These calculated values have been blurred a little, so none is exact.

In approximate r2SCAN, the migration energy in the (0 0 1) plane associated with diffusion of interstitial Cu in BeO (P6_3mc, No. 186, wurtzite, singly positive) is about 0.79 eV.
The approximate r²SCAN+rVV10 with HSE06 band edges value of the Schottky barrier to the conduction band for the Ni (111)–CdF2 (110) interface is 0.72 eV.
Method: approximate HSE06; property: E_mig for 3D diffusion; structure: He migration by the interstitial mechanism in In2O3 (Ia-3, bixbyite, charge 0); value: 0.80 eV.
Next is a pair made of a Hf dopant on a Si site and a Si vacancy (Hf_Si–V_Si) in α-quartz SiO2 (P3_221, No. 154) (remark: a lower state of Hf_Si–v_Si(+1) may be missing; Hf_Si–v_Si can rearrange into a lower defect), where approximate HSE06 puts the (+/0) level's depth below the conduction band minimum at 7.03 eV.
The upper-bound migration barrier for 3D percolation that approximate r2SCAN assigns to diffusion of interstitial Ar in GeO2 (P3_121, No. 152, α-quartz, net charge 0) is about 0.91 eV.
Based on approximate HSE06, the E_mig for 3D diffusion for Pd migration by the interstitial mechanism in Al2O3 (R-3c, corundum, charge +2, unpaired electrons: 2) (remark: If the spin changes on the way, to 0 unpaired electrons, the barrier in r2SCAN could be as low as 2.42 eV; If the spin changes on the way, to 0 unpaired electrons, the barrier in HSE06 could be as low as 2.41 eV) is estimated at about 2.97 eV.
The approximate HSE06+SOC data give the barrier height for holes going from AlAs0.875P0.125 to Al0.0625Ga0.9375As for AlP0.125As0.875/Ga0.9375Al0.0625As grown on GaAs(001) as -0.6 eV.
For the barrier height for electrons going from PbI2 to ZnPS3 for a ZnPS3/PbI2 van der Waals heterostructure, the approximate r²SCAN+rVV10 with HSE06 band edges value is 0.5 eV.
Using approximate HSE06, we find that the E_mig for 3D diffusion for diffusion of interstitial Ru in ZnO (P6_3mc, No. 186, wurtzite, triply positive, unpaired electrons: 1) (remark: The search reached its limit of time before it had tried every likely hop, so a lower path is likelier than usual) is about 1.13 eV.
For an InSe/WSTe van der Waals heterostructure (remark: this method failed a lab check: barrier for holes), we find the approximate r²SCAN+rVV10 with HSE06 band edges barrier height for holes going from WSTe to InSe to be 2.19 eV.
Approximate r²SCAN+rVV10 with HSE06 band edges | Pnma SnS(100) on P-4m2 AlInAs2(100) [zincblende (110)] | barrier height for electrons going from AlInAs2 to SnS | -0.85 eV
With approximate HSE06+SOC, the change in electron Schottky barrier height for Sn_Si at the a-Mo0.33Si0.67/Si contact (plane 4, site 3, 4 Si neighbours, sample 2) is about 0.06 eV.
